According to ML-r2SCAN, a neutral In vacancy in Sr3In2O6 in I4/mmm (In-rich) has an energy of formation with atoms fixed at their unrelaxed positions of 9 eV. At the ML-r2SCAN level, a neutral B vacancy in GeBSe4 in I41/a (B-rich chemical potentials) shows an energy of formation with atoms fixed at their unrelaxed positions of 2.9 eV. According to ML-r2SCAN, a neutral Fe vacancy in FeV2B8 in P212121 (Fe-rich chemical potentials) has an energy of formation with atoms fixed at their unrelaxed positions of 2.3 eV. At the ML-r2SCAN level, a neutral Ir vacancy in Mg2GaIr5Si2 in P4/mbm (Ir-rich) shows an energy of formation with atoms fixed at their unrelaxed positions of 1.4 eV.